A fitted model's guesses for real and hypothetical materials (not simulated directly).

Q: What does ML-r2SCAN+rVV10 with HSE06 band edges give for the Cu(111)–AlF₃(112̄0) (rhombohedral trifluoride structure) interface?
A: The Schottky barrier to the conduction band is 1.78 eV.

Q: What does ML-r2SCAN+rVV10 with HSE06 band edges give for the Mo(110)–C(111) (diamond structure) interface?
A: The Schottky barrier to the conduction band is 4.06 eV.

Task: estimate the ML-r2SCAN+rVV10 with HSE06 band edges result for the Ag(001)–BeAl₂O₄(101) (olivine structure) interface.
Answer: Schottky barrier to the conduction band 4.69 eV

Q: What does ML-r2SCAN+rVV10 with HSE06 band edges give for Rh(001) on SrHfO3(001) (orthorhombic perovskite structure)?
A: The Schottky barrier to the conduction band is 2.43 eV.

Q: What does ML-r2SCAN+rVV10 with HSE06 band edges give for the Cu(111)–Zr-ended SrZrO₃(010) (orthorhombic perovskite structure) interface?
A: The Schottky barrier to the conduction band is 2.06 eV.

Task: estimate the ML-r2SCAN+rVV10 with HSE06 band edges result for the Ni(001)–LaGaO₃(010) (orthorhombic perovskite structure) interface.
Answer: Schottky barrier to the conduction band 2.78 eV

Q: What does ML-r2SCAN+rVV10 with HSE06 band edges give for the Be(0001)–K-ended KMgF₃(001) (cubic perovskite structure) interface?
A: The Schottky barrier to the conduction band is 6.21 eV.

Q: What does ML-r2SCAN+rVV10 with HSE06 band edges give for the Ag(111)–B₂O₃(011̄1) (trigonal boria structure) interface?
A: The Schottky barrier to the conduction band is 2.96 eV.

Task: estimate the ML-r2SCAN+rVV10 with HSE06 band edges result for the CuZn(110)–MgAl₂O₄(001) (spinel structure) interface.
Answer: Schottky barrier to the conduction band 3.49 eV

Task: estimate the ML-r2SCAN+rVV10 with HSE06 band edges result for the Cd(0001)–MgAl₂O₄(001) (spinel structure) interface.
Answer: Schottky barrier to the conduction band 3.00 eV

Task: estimate the ML-r2SCAN+rVV10 with HSE06 band edges result for the Pb(001)–La₂SiO₅(1̄01) (X1 oxyorthosilicate structure) interface.
Answer: Schottky barrier to the conduction band 2.84 eV

Q: What does ML-r2SCAN+rVV10 with HSE06 band edges give for the Sn(100)–C(001) (diamond structure) interface?
A: The Schottky barrier to the conduction band is 4.43 eV.

Task: estimate the ML-r2SCAN+rVV10 with HSE06 band edges result for the Ba(110)–BaO(110) (rock salt structure) interface.
Answer: Schottky barrier to the conduction band -0.15 eV

Q: What does ML-r2SCAN+rVV10 with HSE06 band edges give for the Ni(111)–CuAlO₂(011̄2) (delafossite structure) interface?
A: The Schottky barrier to the conduction band is 1.84 eV.

Task: estimate the ML-r2SCAN+rVV10 with HSE06 band edges result for Sb(0001) on Ta3N5(011) (pseudobrookite structure).
Answer: Schottky barrier to the conduction band 0.06 eV

Q: What does ML-r2SCAN+rVV10 with HSE06 band edges give for the Na(110)–LaGaO₃(010) (orthorhombic perovskite structure) interface?
A: The Schottky barrier to the conduction band is 2.03 eV.

Q: What does ML-r2SCAN+rVV10 with HSE06 band edges give for NiAl(110) on LiNbO3(11−20) (lithium niobate structure)?
A: The Schottky barrier to the conduction band is 0.75 eV.

Task: estimate the ML-r2SCAN+rVV10 with HSE06 band edges result for the Cu₃Au(111)–NaCl(001) (rock salt structure) interface.
Answer: Schottky barrier to the conduction band 3.18 eV

Q: What does ML-r2SCAN+rVV10 with HSE06 band edges give for Ir(111) on HfSiO4(101) (zircon structure)?
A: The Schottky barrier to the conduction band is 4.51 eV.

Task: estimate the ML-r2SCAN+rVV10 with HSE06 band edges result for the W(110)–Pb-ended PbTiO₃(100) (tetragonal perovskite structure) interface.
Answer: Schottky barrier to the conduction band 0.67 eV

Task: estimate the ML-r2SCAN+rVV10 with HSE06 band edges result for Ti(0001) on LaPO4(001) (monazite structure).
Answer: Schottky barrier to the conduction band 2.37 eV

Q: What does ML-r2SCAN+rVV10 with HSE06 band edges give for the Pt(001)–Na₂O(111) (antifluorite structure) interface?
A: The Schottky barrier to the conduction band is 2.57 eV.

Q: What does ML-r2SCAN+rVV10 with HSE06 band edges give for Rh(001) on YAlO3(010) (orthorhombic perovskite structure)?
A: The Schottky barrier to the conduction band is 4.32 eV.

Q: What does ML-r2SCAN+rVV10 with HSE06 band edges give for the Cr(110)–YVO₄(100) (zircon structure) interface?
A: The Schottky barrier to the conduction band is 0.38 eV.

Q: What does ML-r2SCAN+rVV10 with HSE06 band edges give for the Fe(110)–MgAl₂O₄(001) (spinel structure) interface?
A: The Schottky barrier to the conduction band is 3.01 eV.

Task: estimate the ML-r2SCAN+rVV10 with HSE06 band edges result for Al3Sc(111) on Li3PO4(010) (lithiophosphate structure).
Answer: Schottky barrier to the conduction band 3.66 eV

Task: estimate the ML-r2SCAN+rVV10 with HSE06 band edges result for the CuPd(110)–KCl(001) (rock salt structure) interface.
Answer: Schottky barrier to the conduction band 2.90 eV

Task: estimate the ML-r2SCAN+rVV10 with HSE06 band edges result for the Sb(0001)–LiYF₄(112) (scheelite structure) interface.
Answer: Schottky barrier to the conduction band 4.32 eV

Task: estimate the ML-r2SCAN+rVV10 with HSE06 band edges result for the CuAu(101)–TiO2-ended SrTiO₃(001) (cubic perovskite structure) interface.
Answer: Schottky barrier to the conduction band 0.42 eV

Task: estimate the ML-r2SCAN+rVV10 with HSE06 band edges result for Hf(0001) on CaZrO3(001) (orthorhombic perovskite structure).
Answer: Schottky barrier to the conduction band 0.86 eV

Q: What does ML-r2SCAN+rVV10 with HSE06 band edges give for Pd(111) on SiC(11−20) (4H structure)?
A: The Schottky barrier to the conduction band is 1.77 eV.

Task: estimate the ML-r2SCAN+rVV10 with HSE06 band edges result for the Ir(111)–YPO₄(100) (zircon structure) interface.
Answer: Schottky barrier to the conduction band 4.24 eV